crystal	theory	remark	static dielectric constant
69.6TiO₂–10.5P₂O₅–19.9ZnO glass (mol%)	ML-DFT-r2SCAN	a learned potential made the glass	19.1
C₆₈Nb₂₆H₆ glass (3.063 g/cc)	ML-DFT-r2SCAN	a learned potential made the glass	15.1
Ge₁₂As₁₃Sb₂₉Se₄₆ glass	ML-DFT-r2SCAN	a learned potential made the glass	20.2
amorphous Sb6Se74Te20	ML-DFT-r2SCAN	a learned potential made the glass	16.9
36SrO–27CaO–19ZrO₂–18SiO₂ glass (mol%)	ML-DFT-r2SCAN	a learned potential made the glass	13.2
amorphous Mo48Nb36Y16 oxide	ML-DFT-r2SCAN	a learned potential made the glass	15.5
46.7Ta₂O₅–20Y₂O₃–33.3ZrO₂ glass (mol%)	ML-DFT-r2SCAN	a learned potential made the glass	20.0
amorphous Al67Ta30B3 oxide	ML-DFT-r2SCAN	a learned potential made the glass	11.0
As₃₄Ga₁₁In₆Se₄₉ glass	ML-DFT-r2SCAN	a learned potential made the glass	14.3
amorphous Zn79Si11Hf10 oxide	ML-DFT-r2SCAN	a learned potential made the glass	12.5
67.5TiO₂–32.5Nb₂O₅ glass (mol%)	ML-DFT-r2SCAN	a learned potential made the glass	28.0
72SiO₂–28TiO₂ glass (mol%)	ML-DFT-r2SCAN	a learned potential made the glass	5.88
P₂₇Se₃₆S₃₇ glass	ML-DFT-r2SCAN	a learned potential made the glass	7.7
37.2GeO₂–16.3Ta₂O₅–26.7TiO₂–19.8SiO₂ glass (mol%)	ML-DFT-r2SCAN	a learned potential made the glass	10.7
amorphous Si81Te13Ba4Na2 oxide	ML-DFT-r2SCAN	a learned potential made the glass	5.41
amorphous Mo64W18Y13La5 oxynitride with 46% N	ML-DFT-r2SCAN	a learned potential made the glass	20.6
65.8SnO₂–22.2Al₂O₃–4.4Ga₂O₃–7.6ZnO glass (mol%)	ML-DFT-r2SCAN	a learned potential made the glass	12.6
Ti₁₁Sb₉Te₅₄Se₂₆ glass	ML-DFT-r2SCAN	a learned potential made the glass	30.8
65.1Al₂O₃–18.3Ta₂O₅–16.5HfO₂ glass (mol%)	ML-DFT-r2SCAN	a learned potential made the glass	11.5
Ge₀.₆₆B₀.₁₈Zr₀.₁₆O₀.₉₇₅N₀.₆₂₃ glass	ML-DFT-r2SCAN	a learned potential made the glass	10.5
Ge₁₇Sb₉Se₄₄Al₃₀ glass	ML-DFT-r2SCAN	a learned potential made the glass	14.4
amorphous Hf83Ta12Zr5 oxide	ML-DFT-r2SCAN	a learned potential made the glass	19.6
44.1Al₂O₃–42.5HfO₂–13.4Y₂O₃ glass (mol%)	ML-DFT-r2SCAN	a learned potential made the glass	13.2
amorphous Hf46La29Ti25 oxide	ML-DFT-r2SCAN	a learned potential made the glass	22.4
amorphous B57La23Hf20 oxide	ML-DFT-r2SCAN	a learned potential made the glass	11.7
amorphous As50Te41Se9	ML-DFT-r2SCAN	a learned potential made the glass	21.8
Si₀.₉₁Mg₀.₀₉O₀.₇₆₄N₀.₇₆₄ glass	ML-DFT-r2SCAN	a learned potential made the glass	6.82
amorphous Hf41Zr29Nb15Ta15 oxide	ML-DFT-r2SCAN	a learned potential made the glass	20.9
92.5SiO₂–4.8Al₂O₃–2.7Nb₂O₅ glass (mol%)	ML-DFT-r2SCAN	a learned potential made the glass	4.23
amorphous Si81B10Zn5La4 oxide	ML-DFT-r2SCAN	a learned potential made the glass	4.55
amorphous Al59Zr21Hf20 oxide	ML-DFT-r2SCAN	a learned potential made the glass	13.9
amorphous Y46Ge36Zr10In8 oxide	ML-DFT-r2SCAN	a learned potential made the glass	15.0